Please note that all values here are machine-learned estimates of the indicated method's results, not actual calculations or measurements. Some random noise has been added.

The entry for a defect pair in 1L-MoSe2 with an adsorbed vanadium atom next to one Hf atom in place of a host Mo atom records the ML-estimated DFT-HSE06 neutral complex binding energy as 1.2 eV.
Using ML-estimated DFT-HSE06, we find that the binding energy (positive if they attract) (between neutral defects) for a substitutional O impurity at the As site next to the Al self-interstitial (O_As–Alᵢ) in aluminum arsenide is 2.0 eV.
For an interface holding 0.17 ML of Al between CuAu(101) and rock salt-structured TaN(110) (remark: not checked against measurements), the ML-estimated DFT-r2SCAN impurity-modified work of separation is 2.52 J/m2.
Within ML-estimated DFT-HSE06, the binding energy E_b (neutral pair from neutral constituents, energy cost of separating the pair) for a P–Sn defect pair (PO–SnSi) in quartz (silicon dioxide) (P3221, No. 154) comes to about 0.44 eV.
Here the complex binding energy for neutral defects (positive if bound) for the Sc_Ge-Se_Ge complex in zinc-blende SiGe (chemically ordered alloy) is given by ML-estimated DFT-HSE06 as 1.4 eV.
Question: For Al on a host lattice site at the interface between a-Ta0.9Nb0.1O2.5 and Si(100) (remark: an idealized interface; a learned potential made the glass), what is the segregation energy (dopant energy at the best interface site minus that inside the semiconductor) in ML-estimated DFT-r2SCAN? Answer: about -1.1 eV.
The entry for an Ag-vacancy complex (Ag_Si–Va_Si) in diamond cubic Si records the ML-estimated DFT-HSE06 binding energy (positive if they attract) (between neutral defects) as 2.3 eV.
For a single Co interstitial trapped by a cluster of four P substituted next to a vacancy in α-Ge, the incremental binding energy (separate cluster and interstitial minus the combined complex, all neutral) at the ML-estimated DFT-HSE06 level of theory is 3.8 eV.
In the ML-estimated DFT-HSE06 description of a single Au interstitial attached to a monovacancy with four Te substituted in its first shell in diamond-cubic germanium (remark: all defects neutral), the interstitial trapping energy is 1.3 eV.
For the film-substrate work of separation (including relaxation, with the impurity remaining on the surface where it is more stable) of CoAl(110) on C54-structured TiSi2(001) with 0.43 ML of P trapped beneath the film (remark: this method has passed no lab check, and failed one on pairs that react), ML-estimated r²SCAN+rVV10 yields 2.1 J/m2.
